Surrogate-model predictions

Task: estimate the surrogate r2SCAN+rVV10 result for hexagonal MgTe(11-20) on a tetragonal SrMoO4(001) substrate.
Answer: ideal work of separation (W_sep) 0.7 J/m^2

Task: estimate the surrogate r2SCAN+rVV10 result for trigonal ZrS2(0001) on a tetragonal NaMgAs(001) substrate.
Answer: ideal work of separation (W_sep) 0.51 J/m^2

Task: estimate the surrogate r2SCAN+rVV10 result for monoclinic BiSe2(10-1) on a rhombohedral GaF3(11-20) substrate.
Answer: ideal work of separation (W_sep) 0.57 J/m^2

Q: What does surrogate r2SCAN+rVV10 give for bcc W(110) on an orthorhombic FeB(001) substrate?
A: The ideal work of separation (W_sep) is 5.09 J/m^2.

Q: What does surrogate r2SCAN+rVV10 give for Fm-3m Ag(111) on P4/nmm BaZrN2(001) (remark: this method failed a lab check: work of separation)?
A: The ideal work of separation (W_sep) is 0.85 J/m^2.

Q: What does surrogate r2SCAN+rVV10 give for D0a TaNi3(010) on an orthorhombic V3B4(112) substrate?
A: The ideal work of separation (W_sep) is 4.8 J/m^2.

Task: estimate the surrogate r2SCAN+rVV10 result for hexagonal InGaO3(0001) on a hexagonal AgCoO2(0001) substrate.
Answer: ideal work of separation (W_sep) 1.29 J/m^2

Q: What does surrogate r2SCAN+rVV10 give for tetragonal NbP(101) on a tetragonal NbPd3(101) substrate?
A: The ideal work of separation (W_sep) is 4.25 J/m^2.

Task: estimate the surrogate r2SCAN+rVV10 result for TiSi2(010) [Cmcm] on a cubic ZrRh3(100) substrate.
Answer: ideal work of separation (W_sep) 5.36 J/m^2

Task: estimate the surrogate r2SCAN+rVV10 result for Pnma Pt2Ge3(201) on Cmcm Zr3AlN(021).
Answer: ideal work of separation (W_sep) 3.63 J/m^2

Task: estimate the surrogate r2SCAN+rVV10 result for monoclinic TaSb2(20-1) on a hexagonal Ru(0001) substrate.
Answer: ideal work of separation (W_sep) 2.87 J/m^2

Task: estimate the surrogate r2SCAN+rVV10 result for Fm-3m Cu(111) on R-3m CaUO4(01-12) (remark: this method failed a lab check: work of separation).
Answer: ideal work of separation (W_sep) 1.15 J/m^2

Task: estimate the surrogate r2SCAN+rVV10 result for P63/mmc Ti3Al(10-10) on Fm-3m TaC(100).
Answer: ideal work of separation (W_sep) 3.26 J/m^2

Q: What does surrogate r2SCAN+rVV10 give for tetragonal Cu2HgSiTe4(001) on a cubic ScN(100) substrate?
A: The ideal work of separation (W_sep) is 0.88 J/m^2.

Task: estimate the surrogate r2SCAN+rVV10 result for RuAl(110) on SrVO3(110) (cubic perovskite structure) (remark: this method has passed no lab check, and failed one on pairs that react).
Answer: separation work 1.8 J/m^2

Q: What does surrogate r2SCAN+rVV10 give for orthorhombic Sr3Sn2O7(100) on an orthorhombic CsPbBr3(010) substrate?
A: The ideal work of separation (W_sep) is 0.85 J/m^2.